# Surrogate-model predictions for materials that may not exist (not simulated directly)

[ML-r²SCAN] Sr8LiZn2 (C2/m): Young's modulus of elasticity = 17.7 GPa
[ML-r²SCAN] trigonal Sr2Fe2Co4Ir2Ru (P31m): Young's modulus of elasticity = 103 GPa